| Compound | Symmetry | Case | Functional | Remark | Result |
|---|---|---|---|---|---|
| Pd(001) on BiOCl(001) (matlockite structure) | - | - | ML-r2SCAN+rVV10 with HSE06 band edges | - | E_c − E_F at the interface 0.1 eV |
| ZnxCd1−xTe (x = 0.0625)/cadmium telluride heterojunction, coherently strained to (001)-oriented CdTe | - | - | ML-HSE06 with spin–orbit coupling | this method failed a lab check | valence band offset E_v(Zn0.0625Cd0.9375Te) − E_v(CdTe) 0.0 eV |
| HfWO5 | P4/nmm | - | ML-rev-vdW-DF2 | - | estimated bandgap 2.4 eV |
| Tl2HfSe3 | P21/m | N-on-Se substitution (N_Se), under the most favorable growth conditions for the defect | ML-r2SCAN+rVV10 with HSE06 band edges | further charges may be stable | defect formation energy at mid-gap 0.6 eV |
| Fm-3m RbBr(100) on Pna21 CdP2(010) | - | - | ML-r2SCAN+rVV10 with HSE06 band edges | - | valence band offset E_v(RbBr) − E_v(CdP2) -2.9 eV |
| CsSnSe3 | P-1 | Br-on-Se substitution (Br_Se) | ML-HSE06 | further charges may be stable | ε(0/1+) − E_v 1.5 eV |
| KLi2YP2 | P-3m1 | - | ML-r2SCAN | - | Tr(κ_L)/3 of the isotopically pure material at 300 K (BTE, r2SCAN functional) 4 W m⁻¹ K⁻¹ |
| Zn0.9375Cd0.0625S0.375Te0.625/AlAs0.75P0.125Sb0.125 heterojunction, coherently strained to (001)-oriented In0.375Ga0.625As | - | - | ML-HSE06 with spin–orbit coupling | this method failed a lab check | conduction band offset E_c(AlAs0.75P0.125Sb0.125) − E_c(Zn0.9375Cd0.0625S0.375Te0.625) -0.2 eV |